Estimated by a model fitted to DFT

Formula	Theory	Remark	Work of separation [J/m²]
Fm-3m TmN(100) on I41/a SrMoO4(001)	surrogate r2SCAN+rVV10	-	0.7
Pm-3m YbPd(110) on Ia-3 Lu2O3(110)	surrogate r2SCAN+rVV10	this method failed a lab check: work of separation	1.5
tetragonal Ti4O5(001)/cubic RuSi(100)	surrogate r2SCAN+rVV10	this method failed a lab check: work of separation	2.9
R-3m Cs2O(10-14) on F-43m GaAs(100)	surrogate r2SCAN+rVV10	-	1.1
α-V2C(110)/η′-Cu6Sn5(100)	surrogate r2SCAN+rVV10	-	3.6
orthorhombic SrNbO3(100)/L10 NbIr(100)	surrogate r2SCAN+rVV10	-	3.5
orthorhombic ZrSi(001)/hexagonal Pd2Ge(11-21)	surrogate r2SCAN+rVV10	-	3
fcc Al(100)/CsCl-type NdHg(110)	surrogate r2SCAN+rVV10	-	1.9
cubic MgAu(111)/bcc Nb(110)	surrogate r2SCAN+rVV10	-	2.9
tetragonal NbAs(001)/trigonal SnSe2(0001)	surrogate r2SCAN+rVV10	this method failed a lab check: work of separation	3.4
NiAl(110) on Sn-ended Zr2SnC(0001) (211 MAX structure)	surrogate r2SCAN+rVV10	this method has passed no lab check, and failed one on pairs that react	2.3
hexagonal WB2(0001)/tetragonal HfSiS(001)	surrogate r2SCAN+rVV10	-	2.5
cubic CsPbBr3(100)/tetragonal Cu2CdSiTe4(001)	surrogate r2SCAN+rVV10	-	0.4
Immm Nb3B4(001) on Fm-3m CeO2(111)	surrogate r2SCAN+rVV10	this method failed a lab check: work of separation	3.1
I-43d Cu15Si4(100) on Pm-3m CsPbF3(100)	surrogate r2SCAN+rVV10	this method failed a lab check: work of separation	0.8
P-6m2 LiPd(0001) on P-6m2 WN(0001)	surrogate r2SCAN+rVV10	-	5
Im-3m Nb(110) on I-42d CdSiAs2(110)	surrogate r2SCAN+rVV10	this method failed a lab check: work of separation	2.7
orthorhombic BaPd(010)/PbFCl-type NdOCl(001)	surrogate r2SCAN+rVV10	this method failed a lab check: work of separation	0.4
P63/mmc Tm(0001) on Cmcm BaPd(010)	surrogate r2SCAN+rVV10	-	1.4
P-421m BaSe3(001) on I-42m NiSi3P4(100)	surrogate r2SCAN+rVV10	-	0.9
Ag(001) on RhSi(001) (FeSi structure)	surrogate r2SCAN+rVV10	this method has passed no lab check, and failed one on pairs that react	2.1
CsCl-type NdCd(110)/monoclinic Ni5Ge3(100)	surrogate r2SCAN+rVV10	-	3
tetragonal PdHg(101)/hexagonal YCu5(0001)	surrogate r2SCAN+rVV10	-	3
hexagonal La(0001)/tetragonal Sn(101)	surrogate r2SCAN+rVV10	-	2.3